Machine-learning estimates, not calculations

corundum (Al2O3), pair made of Si on the Al site and Cu on the Al site
functional: ML-predicted HSE06
pairing energy for Cu_{Al}′′ + Si_{Al}• → (Cu_{Al}–Si_{Al})′ (energy cost of separating the pair): 1.18 eV

wurtzite AlN in P63mc, No. 186, pair made of Y on the Al site and O on the N site
functional: ML-estimated HSE06
remark: shallow levels aren't counted
transition level ε(+/0) measured from the VBM: 4.93 eV

4H-SiC in P63mc, Ge on Si's site next to Se on C's site
functional: ML-estimated HSE06
remark: shallow levels aren't counted
transition level ε(2+/+) measured from the VBM: 2.48 eV

wurtzite GaN in P63mc, Li on Ga's site next to Te on N's site
functional: ML-HSE06
remark: shallow levels aren't counted
transition level ε(3+/2+) measured from the VBM: 0.53 eV

monoclinic HfO2 in P21/c, No. 14, pair made of a Hf interstitial and Zr on the Hf site
functional: surrogate HSE06
pairing energy for Fermi energy at mid-gap (energy cost of separating the pair): 0.22 eV

diamond cubic Si, pair made of a Ni interstitial and a substitutional vanadium dopant
functional: ML-HSE06
remark: shallow levels aren't counted
transition level ε(0/-) measured from the VBM: 1.03 eV

HfZrO4 in Pc, No. 7, pair made of Ge on the Hf site and Al on the Zr site, chemically ordered alloy
functional: ML-estimated HSE06
pairing energy for Al_{Zr}× + Ge_{Hf}× → (Al_{Zr}–Ge_{Hf})× (energy cost of separating the pair): 0.34 eV

β-Si3N4, pair made of a N monovacancy and Li on the Si site
functional: estimated HSE06
remark: shallow levels aren't counted
transition level ε(2-/4-) measured from the VBM: 5.23 eV

α-quartz SiO2, pair made of a Si monovacancy and Al on the Si site
functional: surrogate HSE06
pairing energy for Al_{Si}′ + V_{Si}′′ → (Al_{Si}–V_{Si})′′′ (energy cost of separating the pair): -0.62 eV

monoclinic ZrO2 in P21/c, No. 14, diffusion of the Cd_{Zr}-V_{Zr} complex, q = -6
functional: surrogate r2SCAN
migration barrier: 2.16 eV

beta-Ga2O3 in C2/m, In on Ga's site next to interstitial Ni
functional: ML-HSE06
pairing energy for In_{Ga}× + Ni_{i}•• → (In_{Ga}–Ni_{i})•• (energy cost of separating the pair): -0.04 eV

bixbyite In2O3 in Ia-3, No. 206, pair made of Zn on the In site and Cd on the In site
functional: estimated HSE06
remark: shallow levels aren't counted
transition level ε(2+/+) measured from the VBM: 0.1 eV